Surrogate-model predictions

Ta₂GaC(0001) on top of RbSmO₂(101̄1)
functional: ML-predicted r2SCAN+rVV10
remark: this method failed a lab check: work of separation
ideal work of separation: 0.7 J m⁻²

Ru₂Si(100) on top of CoAl(100)
functional: ML-predicted r2SCAN+rVV10
ideal work of separation: 5.2 J m⁻²

As₂Se₃(010) on top of KDyS₂(101̄4)
functional: ML-predicted r2SCAN+rVV10
ideal work of separation: 0.4 J m⁻²

YPt₂(110) on top of NbRuSb(110)
functional: ML-predicted r2SCAN+rVV10
remark: this method failed a lab check: work of separation
ideal work of separation: 2.8 J m⁻²

TaN-terminated Ta₂N(1̄21̄1)–Al(001) interface
functional: ML-predicted r2SCAN+rVV10
remark: this method has passed no lab check, and failed one on pairs that react
ideal work of separation: 3.1 J m⁻²

Pm-3m LaB6(111) on Fd-3m CoCr2O4(111)
functional: ML-predicted r2SCAN+rVV10
remark: this method failed a lab check: work of separation
ideal work of separation: 1.5 J m⁻²

R-3c AlF3(0001) on P3121 Se(10-10)
functional: ML-predicted r2SCAN+rVV10
ideal work of separation: 0.2 J m⁻²

Sr(001) on TiSi-ended Ti5Si3(10−11) (Mn5Si3 structure)
functional: ML-predicted r2SCAN+rVV10
remark: this method has passed no lab check, and failed one on pairs that react
ideal work of separation: 1.7 J m⁻²

Co₂B(110) on top of YCu₅(101̄0)
functional: ML-predicted r2SCAN+rVV10
ideal work of separation: 3.7 J m⁻²

Na(110) on HfSi(111) (FeB structure)
functional: ML-predicted r2SCAN+rVV10
remark: this method has passed no lab check, and failed one on pairs that react
ideal work of separation: 1.1 J m⁻²

Sb₂Te(0001) on top of HgIn(011̄2)
functional: ML-predicted r2SCAN+rVV10
ideal work of separation: 0.5 J m⁻²

Fm-3m LaH2(110) on Pbam Bi2Al4O9(010)
functional: ML-predicted r2SCAN+rVV10
remark: this method failed a lab check: work of separation
ideal work of separation: 1.1 J m⁻²

Pd₂B(010) on top of Cu₃Sn(100)
functional: ML-predicted r2SCAN+rVV10
ideal work of separation: 2.4 J m⁻²

ZnSiAs₂(110) on top of Cu₃VSe₄(110)
functional: ML-predicted r2SCAN+rVV10
ideal work of separation: 0.8 J m⁻²

SrSnO₃(001) on top of Na₂Se(110)
functional: ML-predicted r2SCAN+rVV10
ideal work of separation: 1 J m⁻²

PbSe(100) on top of YN(100)
functional: ML-predicted r2SCAN+rVV10
ideal work of separation: 0.7 J m⁻²

Sc(0001) on LiF(001) (rock salt structure)
functional: ML-predicted r2SCAN+rVV10
remark: this method failed a lab check: a work of adhesion's change between two substrates
ideal work of separation: 0.6 J m⁻²

BaTiSi₃O₉(0001) on top of CdCl₂(0001)
functional: ML-predicted r2SCAN+rVV10
ideal work of separation: 0.5 J m⁻²

FeNi₃(100) on top of Fe₄N(100)
functional: ML-predicted r2SCAN+rVV10
ideal work of separation: 5.8 J m⁻²

Pm-3m YbHg(111) on Fm-3m ThN(100)
functional: ML-predicted r2SCAN+rVV10
ideal work of separation: 1.5 J m⁻²

P63mc CdSe(10-10) on Pmn21 Te2SO7(010)
functional: ML-predicted r2SCAN+rVV10
ideal work of separation: 0.2 J m⁻²

RuO₂(100) on top of Rb₂ZnCl₄(010)
functional: ML-predicted r2SCAN+rVV10
remark: this method failed a lab check: work of separation
ideal work of separation: 0.6 J m⁻²

VB₂(101̄2) on top of BaMoO₃(100)
functional: ML-predicted r2SCAN+rVV10
ideal work of separation: 3.7 J m⁻²

Ti₅Se₄(100) on top of AlF₃(101̄4)
functional: ML-predicted r2SCAN+rVV10
remark: this method failed a lab check: work of separation
ideal work of separation: 1 J m⁻²